Neural-network predictions for materials that may not exist (not first-principles results)

| formula | space group | functional | optical birefringence |
|---|---|---|---|
| TiLi₂Se₃ | #2 | ML-r2SCAN, of the electrons alone, at long wavelengths | 0.819 |
| KBrP | #42 | ML-HSEsol, of the electrons alone, at long wavelengths | 0.167 |
| TlRbO | #12 | ML-r²SCAN | 0.202 |
| Li3AlSiAs4 | C2 | ML-r2SCAN and r2SCAN+rVV10 | 0.345 |
| GdGeNbO6 | P42nm | ML-r²SCAN | 0.097 |
| ZnMgSbF | #129 | ML-HSE06 | 0.569 |
| Bi₃RbS₄Cl₄O₁₂ | #2 | ML-HSE06 | 0.131 |
| HgSr₂F₆ | #64 | ML-r2SCAN and HSE06 | 0.014 |
| potassium perrhenate | #141 | ML-HSE06 | 0.012 |
| HgNa₄I₆ | #128 | ML-r2SCAN and r2SCAN+rVV10 | 0.068 |
| La₆TiS₁₆P₂ | #5 | ML-r²SCAN | 0.055 |
| Hf₂BiLaO₇ | #74 | ML-HSE06 | 0.025 |
| CdS₂ | #113 | ML-HSE06, of the electrons alone, at long wavelengths | 0.078 |
| Li4CuGe3(PO4)4 | P1 | ML-HSE06, on the structure from r2SCAN+U, of the electrons alone, at long wavelengths | 0.086 |
| Ga₅PtLa₃O₁₄ | #150 | ML-HSE06 | 0.053 |
| Ba2MnPdS4 | C2221 | ML-HSE06 | 0.399 |
| Mn₃Hf₂Po₄O₁₅ | #1 | ML-r²SCAN | 0.148 |
| Ag₅Sc₃Pr₂Sr₃Te₉Se₄ | #11 | ML-r²SCAN | 0.178 |
| Bi₈Rb₉Cs₃F₃₆ | #189 | ML-HSE06 | 0.010 |
| Sr₄CuSe₂O₁₄H₆ | #2 | ML-r2SCAN and HSE06 | 0.043 |
| Ag2Al2Te3S | C2 | ML-r²SCAN | 0.066 |
| InRbK₂Sb₂Te₂Se₄ | #164 | ML-r2SCAN, of the electrons alone, at long wavelengths | 0.925 |
| Ba₃BO₇As | #186 | ML-r²SCAN | 0.018 |
| InY7O12 | P-1 | ML-HSE06 | 0.014 |